Sc₅As₄Te in Immm by ML-r2SCAN+rVV10 → lowest plasma frequency 2.76 eV
O₂₆H₂₂MnZn₁₂ in P1̄ by ML-r2SCAN+rVV10 → universal anisotropy index 1.05
La2Mn5Ga12 in R-3m by ML-r2SCAN meta-GGA → lead of parallel spins over the best other order -31 meV per magnetic atom
LiInSiO4 in Pnma by ML-HSE06 hybrid DFT → estimated least direct gap 5.17 eV
Rb3TlCl4 in I4/mmm by ML-r2SCAN+rVV10 → electron mass (along c) 2.58 m_e
Zn₃Pd₂Ca₄ in C2/m by ML-r2SCAN meta-GGA → lowest plasma frequency 3.08 eV
RuY₄GeS₂ in Cmmm by ML-r2SCAN+rVV10 → elastic constant (C12) 47 GPa
Ag₂Pt₃B in Cmcm by ML-r2SCAN meta-GGA → reflectance (633 nm) 58.1 %
C₉H₁₄N₃O₁₀S₃Tb in P1̄ by ML-r2SCAN meta-GGA → electron Frohlich coupling 8.6
ZnPd₂Sc₆ in Immm by ML-r2SCAN meta-GGA → resistivity times mean free path 32.0 ×10⁻¹⁶ Ω m²
CoNiLa₃ in P2₁/m by ML-r2SCAN meta-GGA → elastic constant (C66) 13.5 GPa
CdSiSe2S in C2221 by ML-HSE06 hybrid DFT → refractive index 2.34
Co₄SrP₁₂ in I4/mcm by ML-r2SCAN meta-GGA → elastic constant (C11) 283 GPa
Hf₁₂In₄TeRu in P6̄2m by ML-r2SCAN meta-GGA → lowest plasma frequency 1.61 eV
RbSc5S8 in Cm by ML-r2SCAN with spin–orbit coupling → conduction spin splitting coefficient α 0.0609 eV Å
Ni₂SrO₄ in I4₁/a by ML-r2SCAN meta-GGA → electron density of states mass 5.3 m_e
ReMg₂K₃AsO₈ in Cm by ML-r2SCAN meta-GGA → volume 13.7 Å³ per atom
CoScCu2Ge2 in P-3m1 by ML-r2SCAN meta-GGA → permittivity at 633 nm (ε2) 18.3
ZrNaRbH₆ in P3̄1c by ML-r2SCAN+rVV10 → cohesive energy with spin-orbit coupling 2.87 eV/atom
La2AuIr4Al3 in P-4m2 by ML-r2SCAN meta-GGA → reflectance (dip in reflectance) 52.0 %
Ge₂O₃ in P3̄m1 by ML-r2SCAN+rVV10 → Debye temperature 359 K
RbP₂IO₈ in C2/m by ML-r2SCAN meta-GGA → electron density of states mass 3.2 m_e
SrRhAl in P4/nmm by ML-r2SCAN meta-GGA → interband ε2 (3 eV) 8.1
RbLiZnH4NF7 in Cmm2 by ML-r2SCAN meta-GGA → largest longitudinal e 0.25 C/m²